Predictions of a model fitted to DFT for materials that may not exist (not calculations)

ML-r2SCAN run on Fe–Mo–P metallic glass (78 at.% Fe, 5 at.% Mo and 17 at.% P) (remark: a learned potential made the glass) finished: density = 7.38 g/cm³
ML-r2SCAN run on a-SiO2/(Ti,Cs)O_x/a-HfO2 (Ti:Cs = 75:25 in the interlayer) (remark: a learned potential made the glass; this method failed a lab check; the HfO2 is largely crystalline) finished: shift in threshold voltage = -0.651 V